Estimated by a model fitted to DFT

Pm-3m ZrIr3(111) on R-3 ZnPtF6(01-12) by ML-r2SCAN+rVV10 (remark: this method failed a lab check: work of separation) => interface separation energy 1.47 J m-2
P42/n Nb3Si(100) on Fm-3m LuS(100) by ML-r2SCAN+rVV10 => interface separation energy 2.43 J m-2
Ni(001) deposited on OsB2(110) by ML-r2SCAN+rVV10 (remark: this method has passed no lab check, and failed one on pairs that react) => work of interfacial separation per unit area 4.26 J m-2
Pm-3m MgAg(110) on a R3m ZrCl2(0001) substrate by ML-r2SCAN+rVV10 (remark: this method failed a lab check: work of separation) => interface separation energy 0.22 J m-2
I4/mmm HfH2(101) on a C2/m Nb6C5(11-1) substrate by ML-r2SCAN+rVV10 => interface separation energy 3.21 J m-2
P-3m1 MgBe2N2(0001) on Immm K2PtS2(011) by ML-r2SCAN+rVV10 => interface separation energy 0.4 J m-2
Pm-3m Ni3Ge(100) on an Im-3m Nb(110) substrate by ML-r2SCAN+rVV10 => interface separation energy 5.13 J m-2
P6/mmm YCo5(10-10) on a R-3c InF3(10-14) substrate by ML-r2SCAN+rVV10 (remark: this method failed a lab check: work of separation) => interface separation energy 3.11 J m-2
P4/mcc NbTe4(100) on an Ibam Ba2ZnAs2(010) substrate by ML-r2SCAN+rVV10 (remark: this method failed a lab check: work of separation) => interface separation energy 0.68 J m-2
Im-3m Cs(111) on P-6m2 MoC(10-11) by ML-r2SCAN+rVV10 => interface separation energy 0.68 J m-2
P63/mcm Ti5Si3(0001) on a Fm-3m Pd(111) substrate by ML-r2SCAN+rVV10 => interface separation energy 4.67 J m-2
Cmcm TiSi2(010) on a Pnma ZrPtGe(100) substrate by ML-r2SCAN+rVV10 => interface separation energy 3.65 J m-2